Q: What does ML-r2SCAN give for HfMgPd2Cu2Ga2 (space group P-4m2)?
A: The plasma frequency ωp is 5.16 eV.